crystal  space group  case  method  remark  result
Hf5Si3/Si(111)  -  -  ML-r2SCAN with HSE06 band edges  this method failed a lab check  n-type Schottky barrier 0.4 eV
amorphous 43Al2O3–41Ta2O5–16Y2O3 (mol%)  -  -  an ML model of a learned potential  -  density (d) 5.6 g cm⁻³
hexagonal CuSrAs  P6_3/mmc, No. 194  Li at the Sr position  ML-r2SCAN with HSE06 band edges  further charges may be stable  E(-/0) - E_VBM 0.0 eV
MoIrTa3  P3m1  -  ML-r²SCAN  -  formation enthalpy -0.4 eV atom⁻¹
Zn(0001) on K-terminated KMgF3(001) (cubic perovskite type)  -  -  ML-r2SCAN+rVV10  this method failed a lab check  separation work 0.3 J m-2
orthorhombic Mo2Yb2O9  Pnma, No. 62  -  ML-r2SCAN+U  without LO-TO splitting  highest phonon wavenumber at q = 0 (without LO–TO splitting) 957 cm-1
monoclinic PbCu2Hf3O9 (010) surface  Pm, No. 6  -  ML-r²SCAN  -  IP 5.5 eV
rhombohedral NaCs2BF6 (10-14) surface  R-3m, No. 166  -  ML-r²SCAN  -  surface energy σ 0.2 J m-2
trigonal NbHfAs2P  P3m1, No. 156  neutral vacant As site, at the As-rich extreme  ML-GGA-PBEsol  -  defect formation energy 1.9 eV
bilayer GeTe2  -  -  ML-r2SCAN+rVV10  this method failed a lab check  work of adhesion (W_ad) 0.33 J m-2
Er3CuSiS7  P63  Si vacancy  ML-r2SCAN with HSE06 band edges  further charges may be stable; 4f levels left out  E(-/0) - E_VBM 1.3 eV
trigonal barium nickel tantalate  P-3m1, No. 164  -  ML-r2SCAN+rVV10  -  rigidity modulus 91 GPa